Estimated by a model fitted to DFT

According to surrogate r²SCAN+rVV10, Pnma NiSi (001) on top of Fm-3m Ni (111) has an interfacial work of separation of 4.03 J/m2.